Machine-learning estimates, not calculations

α-aluminum(III) oxide in R-3c, defect pair of a fluorine interstitial and a lanthanum dopant on an aluminum site by ML-estimated hybrid DFT (HSE06) → pair binding energy ((La_Al-F_i)⁻ from La_Al⁰ + F_i⁻, > 0 is attractive) 0.66 eV
rutile TiO2 in P42/mnm, As on Ti's site next to a vacancy of O by estimated hybrid DFT (HSE06) (remark: shallow levels aren't counted) → E(3+/+) - E_VBM 2.6 eV
aluminium arsenide, vacancy-mediated zirconium diffusion on the aluminum sublattice, q=-2 by surrogate DFT (r2SCAN) → migration barrier 1.96 eV
α-quartz GeO2 in P3121, Na on Ge's site next to Ta on Ge's site by ML-predicted hybrid DFT (HSE06) (remark: shallow levels aren't counted) → E(2+/+) - E_VBM 0.76 eV
alpha-tin(II) oxide in P4/nmm, defect pair of a sodium dopant on a tin site and a magnesium dopant on a tin site by ML-estimated hybrid DFT (HSE06) → pair binding energy (neutral defects, > 0 is attractive) 0.15 eV
Cu2O in Pn-3m, Mo migration by the interstitial mechanism, cuprite, charge 0 by ML-estimated hybrid DFT (HSE06) → migration barrier 0.87 eV
zinc blende Si0.5Ge0.5, defect pair of a sodium interstitial and a vanadium dopant on a germanium site, chemically ordered alloy by ML-hybrid DFT (HSE06) → pair binding energy (neutral defects, > 0 is attractive) 1.74 eV
germanium, defect pair of a nickel interstitial and substitutional oxygen by ML-estimated hybrid DFT (HSE06) (remark: shallow levels aren't counted) → E(0/-) - E_VBM 0.58 eV